Estimated by a model fitted to DFT

When substitutional sulfur on the oxygen sublattice next to a manganese atom at an interstitial site in ferroelectric orthorhombic HfO2 is calculated with estimated HSE06 (remark: shallow levels aren't counted), the ε(-2/-3) − E_V is 5.64 eV.